Surrogate-model predictions

NbPd3(112)/Ta5B6(010) stack
functional: ML-r2SCAN+rVV10
work of interfacial separation: 4.9 J m-2

YSe(100)/KNbO3(100) stack
functional: ML-r2SCAN+rVV10
remark: this method failed a lab check: work of separation
work of interfacial separation: 0.6 J m-2

PdCu3(100)/ErMg(110) stack
functional: ML-r2SCAN+rVV10
work of interfacial separation: 3.4 J m-2

TiSi(210)/TaGe2(10-10) stack
functional: ML-r2SCAN+rVV10
work of interfacial separation: 2.8 J m-2

RhSi(100)/SiTe2(10-10) stack
functional: ML-r2SCAN+rVV10
work of interfacial separation: 1.2 J m-2

P-6m2 ZrTe(10-11) on P42/nmc ZrO2(001)
functional: ML-r2SCAN+rVV10
remark: this method failed a lab check: work of separation
work of interfacial separation: 1.5 J m-2

hexagonal NbN(10-12)/CaTi2O4(001) stack
functional: ML-r2SCAN+rVV10
work of interfacial separation: 2.4 J m-2

ZnF2(101)/Sr4P2O(101) stack
functional: ML-r2SCAN+rVV10
work of interfacial separation: 1.6 J m-2

Co2FeAl(111)/PbTi3O7(100) stack
functional: ML-r2SCAN+rVV10
remark: this method failed a lab check: work of separation
work of interfacial separation: 1.3 J m-2

P-31m BaSb2O6(10-11) on Cmcm Ta3N5(001)
functional: ML-r2SCAN+rVV10
work of interfacial separation: 2.1 J m-2

Cr2AlC(10-10)/AcH2(110) stack
functional: ML-r2SCAN+rVV10
work of interfacial separation: 1.3 J m-2

Ta2B(211)/BaNb4O6(100) stack
functional: ML-r2SCAN+rVV10
work of interfacial separation: 3.3 J m-2